Estimates, from a fitted model

# ML-estimated volume per atom [Å³]; ML-estimated melting point [K]; ML-estimated total thermal conductivity [W/(m K)]; ML-estimated bulk modulus [gigapascals]; ML-estimated θ_D [K]
Ca5Ir2O10, 12.67 1815 3.9 130 399
Na2Ga2Se7, 26.4 749 1.0 22 180
Co0.14Ni2.86Sn2S2, 16.21 1053 15 90 285
AgH10F5SClN2, 10.18 397 0.79 21 263
YW2ClO5, 14.30 1670 4.3 100 320
Eu2Sb3Au, 28.4 1308 2.2 48 187
Zr9Ni2Bi4, 22.1 1713 7.2 100 247
TbCdCu, 21.1 1160 19 72 229